* amorphous Al50Si21B18Zr11 oxynitride with 28% N: ML-DFT-r2SCAN (remark: a learned potential made the glass) εs 9
* double-layer GaGeTe3: ML-r²SCAN+rVV10 (remark: this method failed a lab check) separation energy per unit area 0.27 J/m2
* cubic Fe2RhAl4 (space group Im-3m): ML-DFT-r2SCAN bare plasma frequency ωpl 3.1 eV
* R-3 CaPdF6(01-12) with a Cmc21 Si2N2O(010) overlayer: ML-r²SCAN+rVV10 with HSE06 band edges barrier height for holes going from Si2N2O to CaPdF6 2.2 eV
* orthorhombic TiVO4 (space group Cmmm): ML-DFT-r2SCAN predicted energy band gap 0.3 eV
* a-Ti–La–Zr–O (22.4 at.% Ti, 6.5 at.% La, 5.5 at.% Zr and 65.6 at.% O): ML-r²SCAN+rVV10 (remark: a learned potential made the glass) energy of formation -3.5 eV/atom
* monoclinic ordered Sb2Se1.5Te1.5 (space group P21/m), pair of Te_Se and Se_Te antisite defects, charge: 0: ML-r²SCAN+rVV10 total energy change on exchanging the positions of two nearby atoms 0.0 eV
* junction between Sr0.5Pb0.5Ge0.75Ti0.25O3 and SrSnO3, (001) orientation, at the in-plane lattice constant of La0.5Bi0.5In0.5Lu0.5O3: an ML model of a dielectric-dependent hybrid + spin-orbit coupling (remark: this method failed a lab check) barrier height for electrons going from Sr0.5Pb0.5Ge0.75Ti0.25O3 to SrSnO3 -0.1 eV
* RbSc17Cu5Sb12 (space group P3m1), Cu and Sb on each other's sites, charge: 0: ML-DFT-r2SCAN total energy change on exchanging the positions of two nearby atoms 1.3 eV
* a-SiO2/a-HfO2 (oxide layer: 75% Ge + 25% C): ML-DFT-r2SCAN (remark: a learned potential made the glass; this method failed a lab check; the HfO2 is largely crystalline) threshold voltage shift ΔVth -0.19 V
* tetragonal HgZnGeS4 (space group I-4), (100) facet: ML-DFT-r2SCAN surface formation energy 0.4 J/m2
* junction between PbGe0.5Hf0.5O3 and KNbO3, (001) orientation, at the in-plane lattice constant of PbTiO3: an ML model of a dielectric-dependent hybrid + spin-orbit coupling (remark: this method failed a lab check) barrier height for holes going from PbHf0.5Ge0.5O3 to KNbO3 0.8 eV
* 1L α-In2Se3 (octahedral In down)/NiTe2: ML-r²SCAN+rVV10 with HSE06 band edges (remark: this method failed a lab check) electron injection barrier -0.3 eV
* In14Si7Te2S40 (space group Pna21), temperature: 300: ML-DFT-r2SCAN direction-averaged phonon thermal conductivity of the isotopically pure crystal at 300 K from the Boltzmann transport equation with r2SCAN 0.6 W m⁻¹ K⁻¹
* P-3m1 SiTe2(0001) on P6/mmm SrPd5(0001), fit 3: ML-r²SCAN+rVV10 (remark: this method failed a lab check) work of separation per unit area 2.2 J/m2
* orthorhombic Sc15Bi4As2 (space group Cmcm): ML-DFT-r2SCAN predicted energy band gap 0.0 eV
* CaLaSn2Pt2 (space group Pmm2), (110) surface: ML-DFT-PBEsol E_vac − EF 3.6 eV
* LuGaO3 (space group Pnma), Ga and Lu on each other's sites, charge: 0: ML-DFT-r2SCAN total energy change on exchanging the positions of two nearby atoms 2.4 eV
* TiSb2/InP(100): ML-r²SCAN with HSE06 band edges (remark: this method failed a lab check) electron injection barrier 0.3 eV
* Ca4AgN (space group Cmcm): ML-TASK predicted energy band gap 0.0 eV
* tetragonal Sc5BaS4 (space group I4/m): ML-DFT-r2SCAN formation energy per atom -1.7 eV/atom
* I41/amd ThSiO4(110) with an I4/mcm Ta2Si(112) overlayer: ML-r²SCAN+rVV10 with HSE06 band edges (remark: this method failed a lab check) electron injection barrier 1.9 eV
* ScNi2Ga/Cd2SeTe(110): ML-r²SCAN with HSE06 band edges (remark: this method failed a lab check) electron injection barrier -0.4 eV
* 1L WSe2/TaS2: ML-r²SCAN+rVV10 with HSE06 band edges (remark: this method failed a lab check) electron injection barrier 1.9 eV